ML-r²SCAN gives Ba3CuTa2O9 (P-3m1, #164) a wavenumber of the highest-lying longitudinal polar phonon of 762 cm⁻¹.

ML-r²SCAN gives Ca6Nb2O11 (P1) an elastic stiffness constant C12 of 79 GPa.

ML-r²SCAN shifted to the HSE06 gap predicts that BiMgS2Cl (C2/m, #12) has a predicted E_onset − Eg of 0.26 eV.

ML-r²SCAN with spin–orbit coupling gives Ga5P3Te3 (Cm, #8) a linear spin-splitting coefficient of the conduction band of 0.296 eV Å.

ML-r²SCAN+rVV10 gives Ag3SbSe3 (P21/m, #11) a constant-volume specific heat (Cv, 298 K) of 0.25 kJ/(kg K).

ML-r²SCAN gives BaInPdAu5 (R3m, #160) a resistivity–mean free path product along the worst axis of 28 ×10⁻¹⁶ Ω m².

ML-r²SCAN gives GaCoSn3 (I4mm) a Poisson's ratio of 0.32.

ML-r²SCAN predicts that NaLu2Cu14HgAsO28 (P-1, #2) has a gap to the next-higher conduction band of 0.1 eV.

ML-r²SCAN predicts that LuAgOSe (P4/nmm) has a gap to the next-higher conduction band of 1.6 eV.

ML-r²SCAN+rVV10 shifted to the HSE06 gap gives Cs2Mg3GeAs4 (C222, #21) a real part of the refractive index for E ∥ c at 589 nm of 3.1.

ML-r²SCAN gives Mg5NiCu6 (I4/mcm, #140) a spin polarization P of the electric current of 24 %.

ML-r²SCAN predicts that CoNi4In (P4/mmm, #123) has a Debye temperature of 400 K.

ML-r²SCAN gives SnP2O6 (R3m) an average phonon frequency of 501 cm⁻¹.

ML-r²SCAN predicts that SiCo2Ni6Pt19Ag6Au2 (P-3m1) has a mass per unit volume of 16 g/cm3.

ML-r²SCAN predicts that Mg2Ni4Sb3As (P-4m2, #115) has a fraction of daylight transmitted by a 10-nm-thick film of 42 %.

ML-r²SCAN predicts that Hg2MnCr3S8 (C2/m, #12) has a vibrational Helmholtz free energy at 100 K of 37 meV per atom.